Estimates, from a fitted model

Table. ML-estimated elastic constant C33 [GPa].
Si3C2S5O14: 44.2
SrPb2: 54
RbLiSeO4: 51
rhombohedral PbP (#166): 117
SrZn4: 92
Mn0.03Fe2.01Mo2.98S2O6: 200
As5LiRe2: 201
CeRhSi2.7Ga0.3: 208
Cs3LiCr2O8: 45.5
Ca4Si3MnO11: 168
Rb3LuV2O8: 96
SrAl12O19: 391
Ho2FeLi4Ge2: 96
tetragonal MgAs2 (#92): 83
CsBa3Sb2Br3F10: 34.8
K3LiCr2O8: 56
Mg0.029Hf0.029Al0.0094Ga0.9326N: 337
Ba2Ce2Er3P3O18: 185
K2Nb4MoO14: 126
SiSe: 55
Ho3Ru3Ga2Ge: 179
LaLiF4: 155
KAgSO4: 73
SnBrF: 25.5